Rough figures, taken from calculations and perturbed at random

## monoclinic HfO2 (P21/c), H interstitial beside substitutional Mg on the Hf sublattice
approximate HSE06 results
-1/-3 charge-state transition energy above the VBM: 4.95 eV

## α-quartz SiO2, carbon on the silicon site next to a nitrogen atom occupying an oxygen site
approximate HSE06 results
ε(0/-1) − E_V: 4.28 eV